{"compound": "Na1 Ni4 Sb2", "space_group": "R-3m, no. 166", "method": "ML-rev-vdW-DF2", "D_calc [g/cm3]": 7.2}